Estimates, from a fitted model

For each compound: ML-estimated band gap [eV]; ML-estimated polycrystalline shear modulus [GPa]
AgCdS3Sb = 1.91 14.5
ZnAl2Se3.7Te0.3 = 3.22 25.8
ordered GaCl0.75I0.25O = 4.05 17.0
Cmc21 Li0.3Sr0.5Si1.7Ga0.5N3 = 4.84 101
AlAgSn3Se8 = 1.39 16.1
As2Ce5Cl3O9 = 2.91 37.6
Se0.82Mn0.18O2 = 3.21 19.4
K0.11Mn0.94Cu0.06H0.15O2.05 = 1.22 47.3
NbCu0.6Tl2.4Se4 = 1.62 9.7
GeMgSe4Sr = 2.41 19.1
RbNa2PS4 = 3.67 9.7
CaKSb = 1.42 14.1
Cs2AgBi0.38Sb0.62Br6 = 2.14 8.9
CdCu2Se4Si = 1.93 24.0
Cs3.84K0.16HgSe4HO0.5 = 1.75 6.9
KLiMgSb4Se8 = 1.38 13.8